Surrogate-model predictions

ML-predicted hybrid DFT (HSE06) gives the Be-Cr pair (Be_i–Cr_i) in alpha-aluminum(III) oxide (space group R-3c) a pairing energy (positive if bound) for (Be_i-Cr_i)^0 formed from Be_i^0 + Cr_i^0 of 1.12 eV.
ML-predicted hybrid DFT (HSE06) gives the Ag-B pair (Ag_C–B_C) in 4H-carborundum (space group P63mc) a pairing energy (positive if bound) for EF at the VBM of 1.27 eV.
ML-hybrid DFT (HSE06) predicts that the Mo-Sc pair (Mo_Hf–Sc_Hf) in m-hafnium(IV) oxide has a pairing energy (positive if bound) for neutral pair from neutral constituents of 2.97 eV.
ML-predicted hybrid DFT (HSE06) predicts that an interstitial Fe atom next to an interstitial vanadium atom in diamond cubic elemental silicon (space group Fd-3m) has a pairing energy (positive if bound) for (Fe_i-vanadium_i)^0 formed from Fe_i^0 + vanadium_i^0 of 0.74 eV.